According to ML-r²SCAN, the UAu<sub>2</sub>Ga (110) surface [Fm-3m, cubic] has a work function of 3.8 eV.
At the ML-r²SCAN level, the MgAg (211) surface [Pm-3m, cubic] shows a work function of 3.8 eV.
At the ML-r²SCAN level, the (10-11) surface of TbMg2 [R-3m] shows a work function of 3.4 eV.
At the ML-r²SCAN level, the Ir<sub>6</sub>BeZnGa<sub>4</sub> (103) surface [P4mm, tetragonal] shows a work function of 5.0 eV.
At the ML-r²SCAN level, the Ti<sub>2</sub>Ta<sub>2</sub>Rh (103) surface [I4/mmm, tetragonal] shows a work function of 4.2 eV.
According to ML-LDA, the YPdSi (101) surface [Pnma, orthorhombic] has a work function of 3.2 eV.
At the ML-r²SCAN level, the Y<sub>3</sub>In<sub>4</sub>CoAu (121) surface [Imma, orthorhombic] shows a work function of 3.8 eV.
At the ML-r²SCAN+rVV10 level, the Po<sub>2</sub>Te<sub>4</sub>Ru<sub>2</sub>SO<sub>6</sub> (111) surface [Pbcn, orthorhombic] shows a work function of 4.6 eV.
According to ML-r²SCAN, the (211) surface of InCr [Pm-3m] has a work function of 4.2 eV.
According to ML-r²SCAN, the Re<sub>2</sub>Si (112) surface [I4/mcm, tetragonal] has a work function of 4.7 eV.
According to ML-r²SCAN+rVV10, the (01-12) surface of AgIn3 [P-3m1] has a work function of 4.1 eV.
At the ML-r²SCAN level, the Sr<sub>3</sub>Au<sub>4</sub>Sn<sub>4</sub> (010) surface [Immm, orthorhombic] shows a work function of 3.7 eV.
At the ML-r²SCAN level, the (11-20) facet of Al (aluminum) [P6<sub>3</sub>/mmc, hexagonal] shows a work function of 4.1 eV.
According to ML-r²SCAN+rVV10, the (011) surface of NiCu4P2 [Pbcm] has a work function of 4.9 eV.
At the ML-r²SCAN level, the LaYFe<sub>10</sub> (001) surface [Pmmm, orthorhombic] shows a work function of 3.2 eV.
At the ML-r²SCAN+rVV10 level, the (100) surface of Sr2Y4Sb3N2 [I4/mmm] shows a work function of 3.0 eV.
According to ML-GGA-PBEsol, the NaAg<sub>3</sub>Sb (10-12) surface [P6/mmm, hexagonal] has a work function of 4.0 eV.
At the ML-GGA-PBEsol level, the (010) surface of Nd3Y2N4 [Immm] shows a work function of 2.4 eV.
At the ML-r²SCAN+rVV10 level, the Y<sub>3</sub>HgBi<sub>2</sub> (001) surface [Immm, orthorhombic] shows a work function of 3.5 eV.
At the ML-r²SCAN level, the (0001) surface of Hf2Se3 [R-3] shows a work function of 3.5 eV.
At the ML-GGA-PBEsol level, the Ta<sub>3</sub>Ru<sub>2</sub> (021) surface [Cmmm, orthorhombic] shows a work function of 4.1 eV.
At the ML-GGA-PBEsol level, the (001) facet of Mg<sub>2</sub>Si (magnesium silicide) [P4/nmm, tetragonal] shows a work function of 3.3 eV.
According to ML-r²SCAN, the Al<sub>2</sub>Zr<sub>6</sub>N (01-11) surface [P-3m1, trigonal] has a work function of 3.8 eV.
At the ML-r²SCAN level, the LiPd<sub>5</sub>Cu<sub>3</sub> (100) surface [P4/mcc, tetragonal] shows a work function of 4.5 eV.